Estimated by a model fitted to DFT

With estimated r2SCAN+rVV10, we obtain for tetragonal TmOI(001) on kesterite-type Cu₂ZnSnS₄(100) a work of separation of 0.19 J/m².

Calculations on face-centered cubic Pt(110) on orthorhombic MoP₂(010) with estimated r2SCAN+rVV10 yield a work of separation of 3.27 J/m².

Calculations on hexagonal Tm(0001) on tetragonal Cs₂HgO₂(110) with estimated r2SCAN+rVV10 (remark: this method failed a lab check: work of separation) yield a work of separation of 2.62 J/m².

Calculations on Ni(001) on top of Ti-terminated Ti₅Si₃(0001) with estimated r2SCAN+rVV10 (remark: this method has passed no lab check, and failed one on pairs that react) yield a work of separation of 4.77 J/m².

With estimated r2SCAN+rVV10, we obtain for P42/mnm RuO2(100) on I4/mcm Nb5Si3(110) a work of separation of 4.73 J/m².

Calculations on Fm-3m Mg2Si(111) on P-3m1 BaMg2P2(0001) with estimated r2SCAN+rVV10 yield a work of separation of 1.68 J/m².

Calculations on tetragonal AgLaOS(001) on hexagonal BN(0001) with estimated r2SCAN+rVV10 yield a work of separation of 0.43 J/m².

With estimated r2SCAN+rVV10, we obtain for hexagonal AuSn(0001) on cubic TaC(100) a work of separation of 1.63 J/m².

With estimated r2SCAN+rVV10, we obtain for B2 PrCd(111) on hexagonal YB₂(101̄1) a work of separation of 2.11 J/m².

With estimated r2SCAN+rVV10, we obtain for F-43m CdTe(110) on P-43m Cu3NbS4(110) a work of separation of 0.61 J/m².

With estimated r2SCAN+rVV10, we obtain for Rh(111) on Ti-ended Ti2AlN(0001) (211 MAX structure) (remark: this method has passed no lab check, and failed one on pairs that react) a work of separation of 6.34 J/m².

Calculations on tetragonal Ta₂Ni(101) on cubic TaC(100) with estimated r2SCAN+rVV10 yield a work of separation of 4.08 J/m².